Estimates for ideal, clean interfaces

NbAs₂ (20-1)/Al (110) stack
functional: ML-r2SCAN+rVV10
work of separation per unit area: 1.76 J/m²

VH₂ (111)/PdHg (101) stack
functional: ML-r2SCAN+rVV10
work of separation per unit area: 1.71 J/m²

ScPO₄ (110)/ZnF₂ (101) stack
functional: ML-r2SCAN+rVV10
work of separation per unit area: 1.21 J/m²

Ta₅B₆ (010)/ferroelectric orthorhombic HfO₂ (100) stack
functional: ML-r2SCAN+rVV10
remark: this method failed a lab check: work of separation
work of separation per unit area: 1.71 J/m²

Ti₂InN (0001)/KCl (100) stack
functional: ML-r2SCAN+rVV10
remark: this method failed a lab check: work of separation
work of separation per unit area: 0.38 J/m²

Pd₅B₂ (201)/SrCl₂ (111) stack
functional: ML-r2SCAN+rVV10
remark: this method failed a lab check: work of separation
work of separation per unit area: 0.63 J/m²

RuAl(110) on TaN-ended TaN(0001) (ε-TaN structure)
functional: ML-r2SCAN+rVV10
remark: this method has passed no lab check, and failed one on pairs that react
interface separation energy: 2.77 J/m²

TiAl₃ (112)/La₄Ti₃O₁₂ (0001) stack
functional: ML-r2SCAN+rVV10
remark: this method failed a lab check: work of separation
work of separation per unit area: 1.2 J/m²

Al (111) on a Li₂SiO₃ (100) substrate
functional: ML-r2SCAN+rVV10
remark: this method failed a lab check: a work of adhesion's change between two substrates
interface separation energy: 0.47 J/m²

P6/mmm SrPd5(0001) on P63/mmc Ti2GaN(0001)
functional: ML-r2SCAN+rVV10
work of separation per unit area: 5.85 J/m²

Pt (001) on a TaSi₂ (10−11) substrate
functional: ML-r2SCAN+rVV10
remark: this method has passed no lab check, and failed one on pairs that react
interface separation energy: 4.93 J/m²

ScRh₃ (110)/hexagonal Co (10-10) stack
functional: ML-r2SCAN+rVV10
work of separation per unit area: 4.46 J/m²

I41/amd Mo2N(100) on P63/mmc WSe2(0001)
functional: ML-r2SCAN+rVV10
remark: this method failed a lab check: work of separation
work of separation per unit area: 0.93 J/m²

Ni₃B (010)/Ru₄Si₃ (010) stack
functional: ML-r2SCAN+rVV10
work of separation per unit area: 4.5 J/m²

Co₂B (101)/HfSe₂ (0001) stack
functional: ML-r2SCAN+rVV10
remark: this method failed a lab check: work of separation
work of separation per unit area: 1.04 J/m²

ScSe (100)/LuS (100) stack
functional: ML-r2SCAN+rVV10
work of separation per unit area: 1.32 J/m²